Values estimated by a neural network.

| formula | space group | method | distance to the next conduction band [eV] |
|---|---|---|---|
| MgHg3Te2Se2 | P222 | ML-DFT (r2SCAN) | 1.37 |
| monoclinic NaZnHf$_{2}$F$_{11}$ | C2/m | ML-DFT (r2SCAN) | 0.20 |
| orthorhombic BaCaS$_{2}$ | Pmmn | ML-r²SCAN+rVV10 | 0.19 |
| rhombohedral Ca₂AsBr | R-3m | ML-r²SCAN+rVV10 | 1.61 |